Note: every value here is a machine-learned estimate of the named method's result; none was calculated or measured. Some random noise has been added.

For Si (Fd-3m) containing an extra Au atom between lattice sites attached to the dopant-decorated vacancy N4V, the sequential binding energy (energy with which the preformed neutral cluster holds one further neutral interstitial) at the ML-HSE06 level of theory is 1.30 eV.
In the ML-r2SCAN+rVV10 description of Ru(0001)/Zr-ended orthorhombic perovskite-type CaZrO3(010) with C at a coverage of 3/4 ML between film and substrate (remark: this method failed a lab check: a work of adhesion's change between two substrates), the impurity-modified work of separation is about 1.8 J/m².
If you need the work of separation after relaxation for Pb(001)/Ti-ended Ti2AlC(0001) (211 MAX structure) with a sheet density of 1.2e15 B atoms per cm² between film and substrate (remark: this method has passed no lab check, and failed one on pairs that react), ML-r2SCAN+rVV10 gives about 1.9 J/m².
The ML-r2SCAN segregation energy for a single S interstitial at the junction of Cu and SiGe(110) (remark: an idealized interface) is -1.9 eV.
For reference, the ML-r2SCAN dopant segregation energy (best interface site relative to the semiconductor interior, negative if the interface is preferred) for a single Cr interstitial where Zn (hcp) meets Ge(001) (remark: an idealized interface) is about -2.0 eV.
For the relaxed separation work (lower of the values for leaving the impurity on the film or on the substrate) of Al3Sc(111) on rutile-type IrO2(110) with Cl at an areal density of 10.0 nm^-2 trapped beneath the film (remark: not checked against measurements), ML-r2SCAN yields 2.4 J/m².
With the ML-r2SCAN functional, the segregation energy (negative when the best interface site is more stable than a site inside the semiconductor) for an extra F atom between lattice sites at the buried interface of amorphous Hf0.6Mg0.4O1.6-covered Si(001) (remark: an idealized interface; a learned potential made the glass) works out to -1.7 eV.
If you need the interfacial work of separation for Cu3Au(111) in contact with IrO2(101) (rutile structure) across an interface containing 10.2 atoms/nm² of Cr (remark: this method has passed no lab check, and failed one on pairs that react), ML-r2SCAN+rVV10 gives 2.89 J/m2.
